Crystal, Symmetry, Functional, Surface energy per unit area [J m-2]
(21-31)-oriented rhombohedral Ga2SSe2 surface, "R3m, No. 160", ML-r2SCAN+rVV10, 0.6